| compound | space group | method | result |
|---|---|---|---|
| hexagonal TmSiZr | P-62m | ML-DFT-r2SCAN | P-wave velocity V$_P$ 4.95 km s⁻¹ |
| Pd2Ni2Os | Immm | ML-DFT-r2SCAN | ρλ product along the least favorable axis 13.4 ×10⁻¹⁶ Ω m² |
| orthorhombic Mn$_2$Co$_3$Mg$_3$ | Pmmm | ML-DFT-r2SCAN | fractional change in magnetic moment per fractional change in volume 0.58 |
| orthorhombic Ag$_3$Ga$_2$Al$_3$ | Pmn2$_1$ | ML-DFT-r2SCAN | elastic constant C$_{66}$ 28.6 GPa |